Surrogate-model predictions for materials that may not exist (not calculations):

InPO$_4$·H$_2$O(1$\bar{1}$0) surface in P$\bar{1}$, from the bulk band edges by ML-r²SCAN → ionization energy 7.97 eV